Values estimated by a neural network for real and hypothetical materials

Crystal & Space group & Method & ε$_{∞}$ \\
\hline
Li$_{6}$Ge$_{2}$O$_{7}$ & P2$_{1}$/c, #14 & ML-r²SCAN & 2.7 \\